compound; method; ΔG_seg (bulk → GB) [eV]
Cr in Pt at 800 K; ML-r²SCAN; 0.08